1. Mn2NbV3Ge5 (space group P-1): ML-r2SCAN meta-GGA (remark: probably metallic, and in good metals electrons carry most of the heat) minimal lattice thermal conductivity (k_min) 1.13 W/(m·K)